Formula  Symmetry  Method  Electronic density of states at the Fermi level N(E_F) [per eV per atom]
YPdSn2Ge  No. 107  ML-r²SCAN  0.275
Na3SrIn2  No. 227  ML-r²SCAN  0.478
MnTa4Se8  P321  ML-r²SCAN  0.319
Ti2Ta2Zn  No. 69  ML-r²SCAN  0.99
K3Si2Ge4  No. 12  ML-r²SCAN  0.224
La2Mg3Ga5  Ibam  ML-r²SCAN  0.304
ZnY5Sb6  No. 12  ML-r2SCAN+rVV10  0.227
BaAlSi  No. 194  ML-r²SCAN  0.477
Nb4Ir2Ag  R-3m  ML-r²SCAN  0.73
Ca2Pt4Ge3Ga  No. 115  ML-r²SCAN  0.460
BaCa5CoAg6Rh  No. 63  ML-r²SCAN  0.441
DyHf15C16  No. 229  ML-r²SCAN  0.147
MnCu3Ni  P-1  ML-r²SCAN  0.391
Mn10Al6Cd3Pd26  No. 12  ML-r²SCAN  0.280
NbRuP  Pnma  ML-r²SCAN  0.220
PdCuPt  Cmcm  ML-r²SCAN  0.85
Tc3Fe13  Amm2  ML-r²SCAN  0.656
Sr2Pt3Pd9  No. 3  ML-r²SCAN  0.96
LaGa3O3  No. 164  ML-r²SCAN  0.120
Ba3Cu2Zn  No. 123  ML-r²SCAN  0.92
BaPtSb  No. 194  ML-r²SCAN  0.80
Zn7Ga4In  P4mm  ML-r²SCAN  0.291
Ca6RuGe2  No. 189  ML-r²SCAN  0.474
Ta2Ni2Ir3Se14  Fmm2  ML-r2SCAN+rVV10  0.284
Sr2Ru  No. 82  ML-r2SCAN+rVV10  0.77
Ba2MnPd3Sb4  P-4m2  ML-r²SCAN  0.362
Cd4SbPd11Au  No. 3  ML-r²SCAN  0.333
Zn2Ga8Re3Pd8  No. 8  ML-r²SCAN  0.299
La2MgRh2  No. 127  ML-r²SCAN  0.475
SrMg11Ag  C2/m  ML-r²SCAN  0.467
Ba18Sr21CuAg4Pd5  No. 7  ML-r²SCAN  0.676
PdNi4Ru  C2  ML-r²SCAN  1.05